Machine-learning estimates, not calculations

Within ML-r2SCAN+rVV10, β-Co(100) grown on Nb5Ge3(101) is found to have a work of separation per unit area of 4.1 J/m2.

LuMg(111) grown on TiAl3(001) was studied in ML-r2SCAN+rVV10, where its work of separation per unit area equals 2.4 J/m2.